AlGaAs₂(001) [zincblende (100)] deposited on AgCl(110); ML-r²SCAN+rVV10 with HSE06 band edges; band offset VBM(AlGaAs₂) − VBM(AgCl): 1.31 eV
Pm-3m KMgH3(110) on P21/c BaO2H2(001), fit 2; ML-r²SCAN+rVV10 with HSE06 band edges; band offset VBM(KMgH₃) − VBM(BaO₂H₂): 1.31 eV
rhombohedral Al₂O₃(0001) deposited on GaSe(0001) (P6₃/mmc); ML-r²SCAN+rVV10 with HSE06 band edges; band offset VBM(Al₂O₃) − VBM(GaSe): -1.70 eV
Fm-3m Rb2O(110) on Fd-3m Ge(111); ML-r²SCAN+rVV10 with HSE06 band edges; band offset VBM(Rb₂O) − VBM(Ge): -1.69 eV
Ca₂ZnN₂(001) deposited on MgO₂H₂(0001); ML-r²SCAN+rVV10 with HSE06 band edges; band offset VBM(Ca₂ZnN₂) − VBM(MgO₂H₂): 3.92 eV
Fm-3m SrTe(100) on R-3m RbPrSe2(0001); ML-r²SCAN+rVV10 with HSE06 band edges (remark: 4f levels left out); band offset VBM(SrTe) − VBM(RbPrSe₂): -2.00 eV
RbMnF₃(100) deposited on MoSe₂(0001); ML-r²SCAN+rVV10 with HSE06 band edges; band offset VBM(RbMnF₃) − VBM(MoSe₂): -0.89 eV
Ag₂SeO₄(001) deposited on Ba₃In₂O₆(001); ML-r²SCAN+rVV10 with HSE06 band edges; band offset VBM(Ag₂SeO₄) − VBM(Ba₃In₂O₆): -0.44 eV
AlP(100) deposited on MgO(100); ML-r²SCAN+rVV10 with HSE06 band edges; band offset VBM(AlP) − VBM(MgO): 2.77 eV
Fm-3m SrCl2(110) on I23 Bi12SiO20(100); ML-r²SCAN+rVV10 with HSE06 band edges; band offset VBM(SrCl₂) − VBM(Bi₁₂SiO₂₀): -0.81 eV
MgSb₂O₆(001) deposited on Hg₃S₂Cl₂(100); ML-r²SCAN+rVV10 with HSE06 band edges; band offset VBM(MgSb₂O₆) − VBM(Hg₃S₂Cl₂): -0.42 eV
InTaO₄(110) deposited on NbFeSb(110); ML-r²SCAN+rVV10 with HSE06 band edges; band offset VBM(InTaO₄) − VBM(NbFeSb): -3.37 eV
SnTe(110) deposited on NaCl(110); ML-r²SCAN+rVV10 with HSE06 band edges; band offset VBM(SnTe) − VBM(NaCl): 3.94 eV
SiO₂(100) (P4₁2₁2) deposited on Rh₂O₃(010); ML-r²SCAN+rVV10 with HSE06 band edges; band offset VBM(SiO₂) − VBM(Rh₂O₃): -1.90 eV
Fm-3m SrS(100) on 4H SiC(11-20); ML-r²SCAN+rVV10 with HSE06 band edges; band offset VBM(SrS) − VBM(SiC): -1.04 eV
MgO(100) deposited on RbO(011); ML-r²SCAN+rVV10 with HSE06 band edges; band offset VBM(MgO) − VBM(RbO): -3.45 eV
AgInO₂(011̄2) deposited on As₂S₃(010), fit 2; ML-r²SCAN+rVV10 with HSE06 band edges; band offset VBM(AgInO₂) − VBM(As₂S₃): 0.11 eV
Xe(100) deposited on WSe₂(0001); ML-r²SCAN+rVV10 with HSE06 band edges; band offset VBM(Xe) − VBM(WSe₂): -3.01 eV
InTaO₄(111̄) deposited on SrHfN₂(011̄2) (R3̄m); ML-r²SCAN+rVV10 with HSE06 band edges; band offset VBM(InTaO₄) − VBM(SrHfN₂): -3.23 eV
trigonal La₂O₃(011̄1) deposited on SnS₂(0001); ML-r²SCAN+rVV10 with HSE06 band edges; band offset VBM(La₂O₃) − VBM(SnS₂): 0.98 eV
Cmcm TlI(111) on Cmce BaB2Se6(001); ML-r²SCAN+rVV10 with HSE06 band edges; band offset VBM(TlI) − VBM(BaB₂Se₆): 0.48 eV
R-3c LaAlO3(01-12) on P4/nmm WO3(001); ML-r²SCAN+rVV10 with HSE06 band edges; band offset VBM(LaAlO₃) − VBM(WO₃): 0.96 eV
P63/mmc Na3P(0001) on Fd-3m Si(100); ML-r²SCAN+rVV10 with HSE06 band edges; band offset VBM(Na₃P) − VBM(Si): -0.47 eV
AgCuS(010) deposited on monoclinic Ga₂O₃(100), fit 2; ML-r²SCAN+rVV10 with HSE06 band edges; band offset VBM(AgCuS) − VBM(Ga₂O₃): 1.85 eV